compound, symmetry, method, square of the maximum thickness-mode electromechanical coupling factor [%]
Sr2MgZrTe5, No. 36, ML-DFT-r2SCAN, 6.53
BiCo2InS6, No. 146, ML-DFT-r2SCAN, 1.17
CaSrSi4O4N4, No. 1, ML-DFT-r2SCAN, 2.88
NaZnSbO4, No. 82, ML-DFT-r2SCAN, 7.31
BeZn4Te4S, No. 44, ML-r2SCAN+rVV10 and r2SCAN, 0.11
LiGaWTeO8, No. 3, ML-DFT-r2SCAN, 0.68
MgBe10Si2P10, Ima2, ML-DFT-r2SCAN, 0.63
SrCaP2, No. 189, ML-r2SCAN+rVV10 and r2SCAN, 0.19
Ba2ZnGe2O7, P-421m, ML-DFT-r2SCAN, 0.06
Li2Mg2Zn3GeS8, No. 121, ML-DFT-r2SCAN, 0.63
AgZn2InSe4, No. 121, ML-r2SCAN+rVV10 and r2SCAN, 0.19
Zn4SCl6, No. 186, ML-r2SCAN+rVV10 and r2SCAN, 0.52
CaGd2Y2Hf3O13, No. 146, ML-DFT-r2SCAN, 1.11
Ag3SnF7, No. 8, ML-DFT-r2SCAN, 2.91
Lu2Nb2O7, P1, ML-r2SCAN+U and HSE06, 1.67
Sr2BiGaS5, No. 36, ML-r2SCAN+rVV10 and r2SCAN, 0.40